| compound | space group | theory | remark | result |
|---|---|---|---|---|
| junction between LaxY1−xInO3 (x = 0.5) and KNbO3, (001) orientation, at the in-plane lattice constant of LaInO3 | - | an ML model of a dielectric-dependent hybrid + spin-orbit coupling | this method failed a lab check | conduction band lineup (second layer measured from the first layer) -1.78 eV |
| LiClAu | P21/c | ML-DFT-HSE06 | - | predicted electronic band gap 1.90 eV |
| Ti12.4Hf9.6Si8.9La4.6O56.1N8.4 glass | - | ML-r2SCAN with HSE06's shift | a learned potential made the glass; this method failed a lab check | predicted Tauc-plot optical bandgap 3.84 eV |
| (11-1) barium aluminum pentafluoride surface | C2/c | ML-DFT-r2SCAN | - | surface energy 0.44 J/m2 |